crystal; symmetry; functional; result
ThUGaFeIr; P-1, no. 2; ML-DFT-r2SCAN; largest principal plasma frequency 2.50 eV
SrAg2MnS4; I222, no. 23; ML-DFT-r2SCAN; energy of zero-point lattice vibrations 28.7 meV per atom